A fitted model's guesses (not calculations)

Calculations on the interface of GaAs0.4375P0.5Sb0.0625 with Al0.6875Ga0.3125As on a (110) Ge substrate with ML-HSE06 + SOC (remark: this method failed a lab check) yield a band offset VBM(GaAs0.4375P0.5Sb0.0625) − VBM(Al0.6875Ga0.3125As) of 0.32 eV.

With ML-HSE06 + SOC, we obtain for the interface of Al0.5625Ga0.4375As0.625P0.0625Sb0.3125 with Hg0.125Mg0.875S0.125Se0.875 on a (110) Hg0.4375Cd0.5625S substrate (remark: this method failed a lab check) a band offset VBM(Al0.5625Ga0.4375As0.625P0.0625Sb0.3125) − VBM(Hg0.125Mg0.875S0.125Se0.875) of 1.72 eV.

Calculations on the interface of AlP0.8125Sb0.1875 with GaAs0.4375Sb0.5625 on a (001) GaAs substrate with ML-HSE06 + SOC (remark: this method failed a lab check) yield a band offset VBM(AlP0.8125Sb0.1875) − VBM(GaAs0.4375Sb0.5625) of -1.18 eV.

Calculations on the interface of Al0.9375Ga0.0625Sb with AlP0.1875Sb0.8125 on a (001) InAs substrate with ML-HSE06 + SOC (remark: this method failed a lab check) yield a band offset VBM(Al0.9375Ga0.0625Sb) − VBM(AlP0.1875Sb0.8125) of 0.15 eV.